Calculated results with some random noise added

* 4H-carborundum, P atom occupying a C lattice site adjacent to a S atom occupying a C lattice site ($\mathrm{P_{C}}$–$\mathrm{S_{C}}$): approximate HSE06 E$_{bind}$ for $\mathrm{P_{C}}^{+}$ + $\mathrm{S_{C}}^{0}$ + e⁻ ⇌ ($\mathrm{P_{C}}$-$\mathrm{S_{C}}$)$^{0}$ (positive if bound) 0.28 eV
* monoclinic zirconium(IV) oxide (space group P2$_{1}$/c), Ga atom occupying a Zr lattice site adjacent to a Nb atom occupying a Zr lattice site ($\mathrm{Ga_{Zr}}$–$\mathrm{Nb_{Zr}}$): approximate HSE06 (remark: the host may rearrange around Ga_Zr–Nb_Zr(+2); the host may rearrange around Ga_Zr(+2)) E$_{bind}$ for Fermi level at the host's own trapped hole's level (positive if bound) 0.23 eV